Within ML-r²SCANh, rhombohedral potassium lithium sulfate in R3m is found to have a static εr of 5.40. Within ML-r²SCAN+rVV10, InGaGe2Te6 in R-3 (at 300 K) is found to have a kL (no isotope scattering) of 1.16 W m⁻¹ K⁻¹. Within ML-r²SCAN+rVV10, an AlInAs2 (001) (P-4m2) [zincblende (100)]/RuSi (110) (P2_13) junction (remark: this method failed a lab check) is found to have an ideal work of separation of 1.71 J m⁻². A neutral vacancy on the K sublattice (V_K) in rhombohedral K2GeTe3O12 in R-3m (K-rich limit) was studied in ML-r²SCAN, where its E_f equals 5.77 eV.